# Neural-network predictions for possibly hypothetical materials (not calculations)

formula	theory	energy per unit area to separate the interface into unrelaxed slabs [J/m^2]
monolayer InSe on Sb(0001)	ML-r2SCAN+rVV10	0.23